Machine-learning estimates, not calculations

[ML-estimated r2SCAN+rVV10] HfTe3(001)/NiB(111): W_sep = 0.8 J/m²
[ML-estimated r2SCAN+rVV10] Pd2Ge(11-21)/Mg2SiO4(100) (remark: this method failed a lab check: work of separation): W_sep = 1 J/m²
[ML-estimated r2SCAN+rVV10] GdVO4(100)/Li2AgSb(110): W_sep = 1.3 J/m²
[ML-estimated r2SCAN+rVV10] P42/mnm CoGa3(100) on Fm-3m KCl(110) (remark: this method failed a lab check: work of separation): W_sep = 0.5 J/m²
[ML-estimated r2SCAN+rVV10] YB4(100)/V3B2(100): W_sep = 3.6 J/m²
[ML-estimated r2SCAN+rVV10] NaYS2(0001)/Si(100): W_sep = 0.3 J/m²
[ML-estimated r2SCAN+rVV10] Ir4Si5(001)/NiSi2(110): W_sep = 2.5 J/m²
[ML-estimated r2SCAN+rVV10] Cu3VSe4(110)/rhombohedral LaAlO3(10-14): W_sep = 1 J/m²
[ML-estimated r2SCAN+rVV10] P-3m1 Ta2C(0001) on Fm-3m Cs2GeF6(111) (remark: this method failed a lab check: work of separation): W_sep = 0.5 J/m²
[ML-estimated r2SCAN+rVV10] Hf3Te2(001)/Sr3Ti2O7(001) (remark: this method failed a lab check: work of separation): W_sep = 0.4 J/m²
[ML-estimated r2SCAN+rVV10] Fm-3m Ag(100) on F-43m ZnTe(110) (remark: this method failed a lab check: work of separation): W_sep = 0.8 J/m²
[ML-estimated r2SCAN+rVV10] LaH2(110)/Sc5Ge3(10-10): W_sep = 1.6 J/m²
[ML-estimated r2SCAN+rVV10] P-4m2 InGaAs2(001) [zincblende (100)] on P-4m2 Ga2AsP(100) [zincblende (110)]: W_sep = 0.9 J/m²
[ML-estimated r2SCAN+rVV10] F-43m InP(110) on Fd-3m C(111): W_sep = 2.2 J/m²
[ML-estimated r2SCAN+rVV10] LaCu2(0001)/CoGa(110): W_sep = 2.7 J/m²
[ML-estimated r2SCAN+rVV10] Ta(100)/NbRh3(111): W_sep = 4.9 J/m²
[ML-estimated r2SCAN+rVV10] Zr2N2S(0001)/KLaO2(0001): W_sep = 0.4 J/m²
[ML-estimated r2SCAN+rVV10] Co2FeAl(110)/ScAuSn(110) (remark: this method failed a lab check: work of separation): W_sep = 3 J/m²
[ML-estimated r2SCAN+rVV10] Ge(110)/MgTe2(110): W_sep = 1.2 J/m²
[ML-estimated r2SCAN+rVV10] ZrAl3(101)/ZnSe(110) (remark: this method failed a lab check: work of separation): W_sep = 1.3 J/m²
[ML-estimated r2SCAN+rVV10] SiO2(0001) (quartz type)–CuAu(101) interface (remark: this method failed a lab check: a work of adhesion's change between two substrates): W_sep = 0.4 J/m²
[ML-estimated r2SCAN+rVV10] P21/m ZrTe3(10-1) on Fd-3m Si(100) (remark: this method failed a lab check: work of separation): W_sep = 1.5 J/m²
[ML-estimated r2SCAN+rVV10] CaCrO4(101)/Sr2Nb2O7(010): W_sep = 0.9 J/m²
[ML-estimated r2SCAN+rVV10] YCu5(0001)/NbB(001): W_sep = 3.6 J/m²
[ML-estimated r2SCAN+rVV10] Ag(110)/Sr3Ti2O7(001) (remark: this method failed a lab check: work of separation): W_sep = 0.8 J/m²
[ML-estimated r2SCAN+rVV10] P-3m1 PdTe2(0001) on F-43m GaAs(110) (remark: this method failed a lab check: work of separation): W_sep = 0.4 J/m²
[ML-estimated r2SCAN+rVV10] V3Ge(100)/MgS(100) (remark: this method failed a lab check: work of separation): W_sep = 1.2 J/m²
[ML-estimated r2SCAN+rVV10] Ti2InN(0001)/Mo5Si3(101): W_sep = 4.4 J/m²
[ML-estimated r2SCAN+rVV10] YGa2(10-11)/MnPd(101): W_sep = 2.9 J/m²
[ML-estimated r2SCAN+rVV10] Fe(100)/ThRh3(100): W_sep = 5.5 J/m²
[ML-estimated r2SCAN+rVV10] Na(110)/CaTi2O4(010): W_sep = 0.9 J/m²
[ML-estimated r2SCAN+rVV10] CrB-structured YSi(010)–Al3Sc(111) interface (remark: this method has passed no lab check, and failed one on pairs that react): W_sep = 1.8 J/m²